Q: What does ML-r²SCAN+rVV10 give for amorphous silicon boron scandium oxynitride (B/(Si+B+Sc) = 0.28, Sc/(Si+B+Sc) = 0.14, N/(N+O) = 0.16) (remark: a learned potential made the glass)?
A: The Young's modulus of elasticity is 75 GPa.

Task: estimate the ML-r²SCAN+U result for BaSrFe2O5 (P4/mmm, tetragonal).
Answer: formation energy per atom -2.39 eV atom⁻¹